Estimates, from a fitted model

For each compound: ML-estimated volume per atom [Å³]; ML-estimated ΔH_f [eV/atom]; ML-estimated Debye temperature [K]; ML-estimated modulus of compression [GPa]; ML-estimated highest phonon frequency ω_max [cm⁻¹]
AuClO$_2$F$_4$ is 15.38, -0.75, 157, 12.9, 994
Ga$_2$Si$_2$Te$_{15}$C$_{12}$N$_{12}$ (space group P2$_1$) is 25.8, 0.29, 163, 12.7, 2293
S$_2$BrO is 24.2, -0.41, 164, 10.9, 968
Sn2H3CVO3I2 is 18.57, -1.0, 182, 23.1, 2441
Na$_3$MgAsGeO$_7$ is 12.65, -2.1, 455, 68, 910
Sr3As4H20C4N2O12 is 10.97, -1.0, 303, 21.4, 2913
Mn$_2$N$_4$SnO$_4$ is 14.31, -0.9, 306, 45.5, 1459
Ca$_3$Mn$_6$InGaSb$_8$ is 25.1, -0.47, 233, 43.1, 240